| Compound | Theory | Remark | Predicted Tauc gap [eV] |
|---|---|---|---|
| a-Sr₁₇Ge₁₂Te₇₁ | ML-r²SCAN with HSE06's shift | a learned potential made the glass; this method failed a lab check | 0.84 |
| amorphous 80.2SiO₂·12.6Y₂O₃·7.2Ta₂O₅ | ML-r²SCAN with HSE06's shift | a learned potential made the glass; this method failed a lab check | 5.61 |
| amorphous 48TeO₂·35.1TiO₂·17Bi₂O₃ | ML-r²SCAN with HSE06's shift | a learned potential made the glass; this method failed a lab check | 3.60 |
| a-Sn₁₇Ge₃₅Si₃₆S₁₂ | ML-r²SCAN with HSE06's shift | a learned potential made the glass; this method failed a lab check | 0.56 |
| amorphous 52.7Ga₂O₃·47.3CaO | ML-r²SCAN with HSE06's shift | a learned potential made the glass; this method failed a lab check | 3.76 |
| a-Ge₄₁Se₅₁S₈ | ML-r²SCAN with HSE06's shift | a learned potential made the glass; this method failed a lab check | 1.32 |
| a-Ge₃₅Sb₂₂Se₂₃S₂₀ | ML-r²SCAN with HSE06's shift | a learned potential made the glass; this method failed a lab check | 0.70 |
| a-In₁₆Si₂₂Se₆₂ | ML-r²SCAN with HSE06's shift | a learned potential made the glass; this method failed a lab check | 1.92 |
| a-Te₃₃S₆₇ | ML-r²SCAN with HSE06's shift | a learned potential made the glass; this method failed a lab check | 1.00 |
| a-Sn₇₅Si₁₇Te₈ | ML-r²SCAN with HSE06's shift | a learned potential made the glass; this method failed a lab check | 0.33 |
| amorphous As43Se57 | ML-r²SCAN with HSE06's shift | a learned potential made the glass; this method failed a lab check | 1.53 |
| a-Ge₃₁P₁₁Te₁₂Se₄₆ | ML-r²SCAN with HSE06's shift | a learned potential made the glass; this method failed a lab check | 1.05 |